Crystal	Theory	Remark	Result
β-Al1.25In0.25Ga0.5O3/β-Al0.5In0.25Ga1.25O3 on β-AlGaO3(010)	an ML model of a dielectric-dependent hybrid with spin–orbit coupling	this method failed a lab check	electron barrier from the first layer into the second -0.55 eV
a-As-Se-Y (39 at.% Se and 10 at.% Y, balance As)	ML-r2SCAN+rVV10	a learned potential made the glass	Young's modulus 23.1 GPa